| compound | symmetry | theory | Drude plasma energy ħΩ_p [eV] |
|---|---|---|---|
| MgMn2Co3 | Cmmm | ML-DFT (r2SCAN) | 3.07 |
| CuCo$_{4}$Hf | C222 | ML-DFT (r2SCAN) | 3.85 |
| ZnCuRh$_{2}$ | C2/m | ML-DFT (r2SCAN) | 5.42 |
| platinum monogermanide | P6$_{3}$/mmc | ML-DFT (r2SCAN) | 7.37 |
| Pd8NiGe2 | C2/m | ML-DFT (r2SCAN) | 3.86 |
| Sn$_{3}$AlSc$_{4}$La$_{2}$ | P$\bar{4}$m2 | ML-DFT (r2SCAN) | 2.04 |
| Fe9C2 | P321 | ML-DFT (r2SCAN) | 2.56 |
| Zr3Ru2In | P4/mmm | ML-DFT (r2SCAN) | 3.19 |